Machine-learning estimates, not calculations

We ran ML-r2SCAN+rVV10 on Cu3Au-type NbIr$_3$(110)/monoclinic YTaO$_4$(001) (remark: this method failed a lab check: work of separation) and found that its W$_{sep}$ is 1.85 J m-2.
We ran ML-r2SCAN+rVV10 on orthorhombic perovskite SrNbO$_3$(101)/cubic Ca(110) and found that its W$_{sep}$ is 1.76 J m-2.
When cubic YP(100)/hexagonal YCu$_5$(10$\bar{1}$0) is calculated with ML-r2SCAN+rVV10, the W$_{sep}$ is 1.59 J m-2.
When tetragonal HfSiS(001)/orthorhombic IrSi(011) is calculated with ML-r2SCAN+rVV10, the W$_{sep}$ is 0.95 J m-2.
We ran ML-r2SCAN+rVV10 on Fm-3m Co2MnAl(100) on I4/mmm HfH2(101) and found that its W$_{sep}$ is 3.37 J m-2.
When fcc Cu(110)/cubic Fe(111) is calculated with ML-r2SCAN+rVV10, the W$_{sep}$ is 4.02 J m-2.
We ran ML-r2SCAN+rVV10 on face-centered cubic Pd(110)/orthorhombic Ru$_4$Si$_3$(001) and found that its W$_{sep}$ is 4 J m-2.
When trigonal GaAsO$_4$(01$\bar{1}$2)/hexagonal MoSe$_2$(0001) is calculated with ML-r2SCAN+rVV10, the W$_{sep}$ is 0.34 J m-2.
We ran ML-r2SCAN+rVV10 on P42/mnm IrO2(110) on Pm-3m ScPt(110) and found that its W$_{sep}$ is 4.12 J m-2.
When body-centered cubic Li(110)/orthorhombic Ca$_2$SiO$_4$(100) is calculated with ML-r2SCAN+rVV10 (remark: this method failed a lab check: work of separation), the W$_{sep}$ is 1.1 J m-2.
When hexagonal Ta$_3$AlC$_2$(0001)/L12 ScRh$_3$(111) is calculated with ML-r2SCAN+rVV10, the W$_{sep}$ is 5.22 J m-2.
When trigonal Ti$_3$O(10$\bar{1}$0)/triclinic Ca$_2$V$_2$O$_7$(100) is calculated with ML-r2SCAN+rVV10 (remark: this method failed a lab check: work of separation), the W$_{sep}$ is 3.14 J m-2.
When cubic ScAl$_3$(100)/cation-ordered rock-salt Li$_3$NbO$_4$(100) is calculated with ML-r2SCAN+rVV10 (remark: this method failed a lab check: work of separation), the W$_{sep}$ is 1.7 J m-2.
When cubic YPt$_3$(100)/sulvanite-type Cu$_3$TaTe$_4$(100) is calculated with ML-r2SCAN+rVV10 (remark: this method failed a lab check: work of separation), the W$_{sep}$ is 1.6 J m-2.
When tetragonal Nb$_4$O$_5$(201)/trigonal Er$_2$O$_2$Se(0001) is calculated with ML-r2SCAN+rVV10 (remark: this method failed a lab check: work of separation), the W$_{sep}$ is 2.02 J m-2.
When P42/mnm TaO2(100) on R-3m Cs2O(0001) is calculated with ML-r2SCAN+rVV10 (remark: this method failed a lab check: work of separation), the W$_{sep}$ is 0.6 J m-2.
When hexagonal Re(0001)/cubic LaPd$_3$(111) is calculated with ML-r2SCAN+rVV10, the W$_{sep}$ is 3.18 J m-2.
When MAX-phase V$_2$GaC(0001)/orthorhombic PtSi(011) is calculated with ML-r2SCAN+rVV10, the W$_{sep}$ is 3.87 J m-2.
We ran ML-r2SCAN+rVV10 on the β-gallia-structured Al$_2$O$_3$(100)–Rh(001) interface (remark: this method failed a lab check: a work of adhesion's change between two substrates) and found that its W$_{sep}$ is 0.93 J m-2.
When cubic ZrRu(110)/antifluorite Na$_2$O(110) is calculated with ML-r2SCAN+rVV10 (remark: this method failed a lab check: work of separation), the W$_{sep}$ is 1.87 J m-2.
When orthorhombic YSi(001)/cuprite Cu$_2$O(111) is calculated with ML-r2SCAN+rVV10 (remark: this method failed a lab check: work of separation), the W$_{sep}$ is 2.37 J m-2.
When Fd-3m LaPt2(110) on Im-3m Ta(100) is calculated with ML-r2SCAN+rVV10, the W$_{sep}$ is 3.91 J m-2.
When trigonal TiTe$_2$(0001)/rhombohedral RbNdS$_2$(0001) is calculated with ML-r2SCAN+rVV10 (remark: this method failed a lab check: work of separation), the W$_{sep}$ is 0.28 J m-2.
We ran ML-r2SCAN+rVV10 on P63/mmc Hf2S(0001) on Pnma GeSe(100) (remark: this method failed a lab check: work of separation) and found that its W$_{sep}$ is 2.74 J m-2.